Surrogate-model predictions

We ran ML-estimated r2SCAN+rVV10 on Fm-3m RbBr(100) on Pnma MoO3(100) and found that its interface separation energy is 0.18 J/m². We ran ML-estimated r2SCAN+rVV10 on nickel(001)/potassium bromide (001) (remark: this method failed a lab check: a work of adhesion's change between two substrates) and found that its work of interfacial separation per unit area is 0.53 J/m². We ran ML-estimated r2SCAN+rVV10 on I-42d ZnSnSb2(110) on Pnma GdAlO3(100) and found that its interface separation energy is 0.56 J/m². When a dicobalt silicide (100) [Pnma]/KPrO2(10-14) [R-3m] junction is calculated with ML-estimated r2SCAN+rVV10 (remark: this method failed a lab check: work of separation), the interface separation energy is 1.53 J/m².